Rough figures, taken from calculations and perturbed at random

With approximate HSE06, we obtain for a nearest-neighbor pair of a missing O atom and Sc in place of one Hf atom in monoclinic HfO2 a neutral binding energy of 4.12 eV. With approximate HSE06, we obtain for fluorine replacing an oxygen atom next to yttrium in place of one zirconium atom in monoclinic ZrO2 [P21/c] a binding energy of the complex formed via F_O(+1) + Y_Zr(-1) → F_O–Y_Zr(0) of 0.88 eV.